Predictions of a model fitted to DFT for materials that may not exist (not calculations)

* CdH₆O₆Y₃ in C2, No. 5: ML-r2SCAN+rVV10 effective mass of holes 2.93 mₑ
* glassy Ge₀.₄₃₅C₀.₅₆₅:H (8 at.% H, 2.525 g/cm3): ML-r2SCAN meta-GGA (remark: a learned potential made the glass) static dielectric constant ε0 12.7
* O₂₅Sb₁₆ in I4̄2m, No. 121: ML-HSE06 hybrid DFT optical dielectric constant 4.81
* BaSnₓTi₁₋ₓO₃ (x = 0.25)/KNbO₃ heterojunction on a (001) BiLuO₃ substrate: an ML model of a dielectric-dependent hybrid + SOC (remark: this method failed a lab check) VBO (first layer relative to the second layer) -0.18 eV
* GeMo (001) in P2/m, No. 10: ML-r2SCAN meta-GGA work function φ 4.51 eV
* AgAsSe2 in C2/c: ML-HSE06 hybrid DFT low-frequency dielectric constant 13.6
* vanadium-gallium (V₃Ga) in I4̄2m, No. 121, (111) face: ML-DFT (PBEsol) work function φ 4.17 eV
* amorphous Zn64Ga23Ti13 oxide: ML-r2SCAN+rVV10 (remark: a learned potential made the glass) energy of formation ΔEf -1.95 eV atom⁻¹
* glassy Si-La-Al-O (cation ratio Si:La:Al = 65:28:7): ML-HSE06 hybrid DFT (remark: a learned potential made the glass) estimated band gap Eg including band-tail states 5.78 eV
* amorphous Y40La39P21 oxide: ML-r2SCAN+rVV10 (remark: a learned potential made the glass) Young's modulus E 83 GPa
* C7H9N2O4P in P-1: ML-r2SCAN+rVV10 estimated E_gap 3.07 eV
* C₆N₉Nd in Cmcm, No. 63: ML-r2SCAN meta-GGA low-frequency dielectric constant 5.50
* BiKSr₄Te₃ in P6₃/mmc, No. 194: ML-HSE06 hybrid DFT estimated E_gap 1.49 eV
* Br₁₂NaRu₂Tl₃ in Cc, No. 9: ML-r2SCAN meta-GGA clamped-ion permittivity ε∞ computed with the r2SCAN functional 6.29
* amorphous Al39Mg36Ta14Si11 oxide: ML-r2SCAN meta-GGA (remark: a learned potential made the glass) estimated band gap Eg including band-tail states 4.09 eV
* C₄TiZr₃ in Cmmm, No. 65: ML-r2SCAN, quasi-harmonic to first order r2SCAN-calculated average linear thermal expansivity at T = 300 K 6.5 ppm/°C
* LaS₁₂Sc₄Sm₃ in Pnma, No. 62: ML-r2SCAN meta-GGA electron band mass 1.10 mₑ
* OsPtRh₂ in I4/mmm, No. 139: ML-r2SCAN meta-GGA formation energy 0.00 eV atom⁻¹
* hexagonal Hf(0001)/cubic SrMg(111) junction: ML-r2SCAN+rVV10 (remark: this method failed a lab check) ideal work of separation 2.09 J/m²
* O₂₃PtW₈ in P1, No. 1: ML-HSE06 hybrid DFT estimated E_gap 0.89 eV
* Ca6La3Ge11Ru4 in Pmmm: ML-r2SCAN meta-GGA room-temperature resistivity 115 μΩ-cm
* Al₂C₄Hf₄Nb₃Sb in P3̄m1, No. 164: ML-r2SCAN meta-GGA compression modulus 169 GPa
* K3LaAs2 in Ibam, (021) surface, from the bulk band edges: ML-r2SCAN meta-GGA ionisation energy 2.35 eV
* Ga₃IrO₆ in P1̄, No. 2, oxygen self-interstitial (Oᵢ): ML-r2SCAN with HSE06 band edges (remark: further charges may be stable) charge-state transition level (+/0) referenced to the VBM 0.58 eV
* W in Pm-3n, dilute Se solute: ML-r2SCAN meta-GGA solution energy relative to the elemental solute 2.69 eV
* yttrium oxytungstate (Y₂WO₆) in P4₂/mnm, No. 136: ML-r2SCAN meta-GGA low-frequency dielectric constant 28.6
* Bi6MoO12 in R-3, Mo and Bi on each other's sites, charge: 0: ML-r2SCAN meta-GGA defect formation energy E_form of a closely spaced antisite pair 1.75 eV
* distorted antiperovskite Ca₃AsN(100)/tetragonal CuAlS₂(101) heterojunction: ML-r2SCAN+rVV10 with HSE06 band edges VBO (film relative to the substrate) 1.83 eV
* AlGaP₂ in Pmc2₁, No. 26, chromium-for-aluminum substitution (Cr_Al), in the growth that favours it most: ML-r2SCAN with HSE06 band edges (remark: further charges may be stable) defect formation energy E^f for a mid-gap Fermi level 1.50 eV
* SrHfMo3O9 in P-6c2, Mo vacancy, in the growth that favours it most: ML-r2SCAN with HSE06 band edges (remark: further charges may be stable) defect formation energy E^f for a mid-gap Fermi level 2.91 eV
* glassy Si-Al-La-O (cation ratio Si:Al:La = 59:23:18): ML-HSE06 hybrid DFT (remark: a learned potential made the glass) estimated band gap Eg including band-tail states 5.69 eV
* cubic TiN(100)/cubic Mg₂Si(110) junction, lattice match 2: ML-r2SCAN+rVV10 (remark: this method failed a lab check) ideal work of separation 0.90 J/m²